## glassy tin zinc indium oxide (Zn/(Sn+Zn+In) = 0.34, In/(Sn+Zn+In) = 0.16)
ML-r2SCAN+rVV10 results
remark: a learned potential made the glass
formation energy: -1.71 eV/atom

## Fm-3m MgO(100) on Cmc21 BaMgF4(010), fit 2
ML-r2SCAN+rVV10 with HSE06 band edges results
valence offset (film less substrate): 4.14 eV